## Ca₅Ge₂N₆ (space group #51)
ML-hybrid DFT (HSE06) results
estimated electronic band gap: 2.61 eV

## LaNaO₂ (space group #13)
ML-hybrid DFT (HSE06) results
estimated electronic band gap: 5.12 eV

## SrY₅In₉Pt₅ (space group #99)
ML-hybrid DFT (HSE06) results
estimated electronic band gap: 0.00 eV

## Ag₂Te₂S₅ (space group #109)
ML-hybrid DFT (HSE06) results
estimated electronic band gap: 1.28 eV

## HgZnMn2O6 (space group R3)
ML-hybrid DFT (HSE06) results
estimated electronic band gap: 2.45 eV

## BiAg₂Te₂ (space group #194)
ML-hybrid DFT (HSE06) results
estimated electronic band gap: 0.00 eV

## InAgSe₂ (space group #82)
ML-evGW0 results
estimated electronic band gap: 1.12 eV

## RaZnN (space group #12)
ML-hybrid DFT (HSE06) results
estimated electronic band gap: 0.00 eV

## Ag₂GeTe₃ (space group #36)
ML-hybrid DFT (HSE06) results
estimated electronic band gap: 0.68 eV

## Sr3W4Nb2 (space group Amm2)
ML-hybrid DFT (HSE06) results
estimated electronic band gap: 0.00 eV

## Ca₂HfS₄ (space group #4)
an ML model of an optimally tuned hybrid results
estimated electronic band gap: 2.91 eV

## LiCa₃Mg₈As₇S (space group #156)
ML-hybrid DFT (HSE06) results
estimated electronic band gap: 1.92 eV

## Na4Y2O5 (space group Pnna)
ML-DD-r2SCANH with spin-orbit coupling results
estimated electronic band gap: 6.19 eV

## LiLuO₂ (space group #166)
ML-DD-r2SCANH with spin-orbit coupling results
estimated electronic band gap: 7.32 eV

## HfTa₃C₂ (space group #156)
ML-hybrid DFT (HSE06) results
estimated electronic band gap: 0.00 eV

## Li₂ThO₃ (space group #65)
ML-hybrid DFT (HSE06) results
estimated electronic band gap: 5.05 eV